A fitted model's guesses for real and hypothetical materials (not simulated directly).

Task: estimate the ML-r2SCAN meta-GGA result for Pr3SiC (space group Pm-3m).
Answer: shear modulus G 51 GPa

Q: What does ML-r2SCAN+rVV10 give for BaMg$_{3}$Sn$_{4}$O$_{12}$ (space group Pm)?
A: The shear modulus G is 83 GPa.

Q: What does ML-r2SCAN meta-GGA give for magnesium dimolybdate (space group P$\bar{1}$)?
A: The shear modulus G is 25.1 GPa.

Q: What does ML-r2SCAN meta-GGA give for Dy$_{3}$Ba$_{2}$AuIn$_{3}$ (space group P$\bar{6}$2m)?
A: The shear modulus G is 19.9 GPa.